bilayer of ZrTiTe4 by ML-r2SCAN+rVV10 (remark: this method failed a lab check) → work of separation 0.343 J/m²
bilayer of VRhTe4 by ML-r2SCAN+rVV10 (remark: this method failed a lab check) → work of separation 0.417 J/m²
bilayer of VOsSe4 by ML-r2SCAN+rVV10 (remark: this method failed a lab check) → work of separation 0.369 J/m²
bilayer of GaBr2 by ML-r2SCAN+rVV10 (remark: this method failed a lab check) → work of separation 0.182 J/m²
bilayer of CrO2Cl2 by ML-r2SCAN+rVV10 (remark: this method failed a lab check) → work of separation 0.186 J/m²
bilayer SrHI by ML-r2SCAN+rVV10 (remark: this method failed a lab check) → work of separation 0.251 J/m²
bilayer of MgCl2(H2O)2 by ML-r2SCAN+rVV10 (remark: this method failed a lab check) → work of separation 0.414 J/m²
bilayer of Cd2Ga2S5 by ML-r2SCAN+rVV10 (remark: this method failed a lab check) → work of separation 0.322 J/m²
bilayer of InBi2Se4Cl by ML-r2SCAN+rVV10 (remark: this method failed a lab check) → work of separation 0.315 J/m²
bilayer LuBr3 by ML-r2SCAN+rVV10 (remark: this method failed a lab check) → work of separation 0.180 J/m²
bilayer of TaPtTe3 by ML-r2SCAN+rVV10 (remark: this method failed a lab check) → work of separation 0.365 J/m²
bilayer of Mg2Al2Se5 by ML-r2SCAN+rVV10 (remark: this method failed a lab check) → work of separation 0.239 J/m²
bilayer CoBiSe by ML-r2SCAN+rVV10 (remark: this method failed a lab check) → work of separation 0.466 J/m²
bilayer CdTeO3(H2O) by ML-r2SCAN+rVV10 (remark: this method failed a lab check) → work of separation 0.353 J/m²
bilayer of Ti2SSe2 by ML-r2SCAN+rVV10 (remark: this method failed a lab check) → work of separation 0.353 J/m²
bilayer Nb2AgS4 by ML-r2SCAN+rVV10 (remark: this method failed a lab check) → work of separation 0.406 J/m²
bilayer of TaTe2Cl2 by ML-r2SCAN+rVV10 (remark: this method failed a lab check) → work of separation 0.250 J/m²
bilayer of FeC4N2H4Te2 by ML-r2SCAN+rVV10 (remark: this method failed a lab check) → work of separation 0.274 J/m²
bilayer SiAsTe by ML-r2SCAN+rVV10 (remark: this method failed a lab check) → work of separation 0.278 J/m²
bilayer of CoSnP2Se6 by ML-r2SCAN+rVV10 (remark: this method failed a lab check) → work of separation 0.269 J/m²
bilayer CoPtTe4 by ML-r2SCAN+rVV10 (remark: this method failed a lab check) → work of separation 0.720 J/m²
bilayer of MoCu2S4 by ML-r2SCAN+rVV10 (remark: this method failed a lab check) → work of separation 0.282 J/m²
bilayer of As3Te4 by ML-r2SCAN+rVV10 (remark: this method failed a lab check) → work of separation 0.363 J/m²
bilayer of TaHf2Te3 by ML-r2SCAN+rVV10 (remark: this method failed a lab check) → work of separation 0.426 J/m²